Provenance: each value below was estimated by a machine-learned model emulating the named method, and none was calculated or measured. Some random noise has been added.

Our ML-r2SCAN estimate of the relaxed interfacial work of separation for an interface holding S at 10.8 atoms per nm² between Au(111) and B-ended TiB2(0001) (aluminium diboride structure) (remark: not checked against measurements) is 0.0 J/m2.
The value we adopt for the ML-r2SCAN film-substrate work of separation (including relaxation, with the impurity remaining on the surface where it is more stable) of Y(0001) deposited over Si at 0.80 monolayer coverage on HfO2(210) (polar orthorhombic hafnia structure) (remark: not checked against measurements) is about 2.5 J/m2.
If you need the work of separation (relaxed separated slabs minus the joined interface, per unit area, with the impurity on its preferred side) for Ga(010) deposited over B at 1 monolayer coverage on ThO2(110) (fluorite structure) (remark: this method failed a lab check: a work of adhesion's change between two substrates), ML-r2SCAN+rVV10 gives 1.43 J/m2.
The ML-r2SCAN+rVV10 prediction for the work of separation of the Cu(111)/TaSi2(0001) (C40 structure) junction incorporating 3.8e14 S atoms per square centimetre (remark: this method has passed no lab check, and failed one on pairs that react) is 1.95 J/m².
In the ML-r2SCAN description of rock salt-type MgO(110) coated with Cr(110), with Cl at 1/3 monolayer coverage at the boundary (remark: not checked against measurements), the separation energy per unit area (after relaxation, impurity kept on the side that minimizes the energy) is about 0.2 J/m2.
Based on ML-r2SCAN+rVV10, the relaxed interfacial work of separation for In(101) on Al-ended 211 MAX-type V2AlC(0001) with C at an areal density of 13.9 nm^-2 where the two meet (remark: this method has passed no lab check, and failed one on pairs that react) is estimated at about 0.92 J/m2.
In the case of TiN(001)/rhombohedral perovskite-type LaAlO3(11-20) with 2.5e14 B atoms per square centimetre between film and substrate (remark: this method failed a lab check: a work of adhesion's change between two substrates), the work of separation from ML-r2SCAN+rVV10 is 1.30 J/m².
Result for an interface holding C at a coverage of 0.60 ML between Au(001) and W2C(101) (ζ-Fe2N structure) (remark: not checked against measurements), ML-r2SCAN level, interfacial work of separation: 0.9 J/m².
Within the ML-r2SCAN+rVV10 approximation, the relaxed separation work for an overlayer of W(110) on rock salt-type TiC(001) with C impurities at 7.1e14 cm⁻² at the buried interface (remark: this method has passed no lab check, and failed one on pairs that react) takes the value about 3.5 J/m2.
At the ML-r2SCAN+rVV10 level, the relaxed interfacial work of separation for the interface between Ag(111) and β-YF3-type YF3(111) containing Cl impurities at 8.4e14 cm⁻² (remark: this method failed a lab check: a work of adhesion's change between two substrates) is 0.51 J/m².
If ML-r2SCAN+rVV10 is used for Ir(111) in contact with V-ended aluminium diboride-type VB2(0001) across an interface containing B impurities at 9.3e14 cm⁻² (remark: this method has passed no lab check, and failed one on pairs that react), the resulting relaxed separation work is about 4.7 J/m².
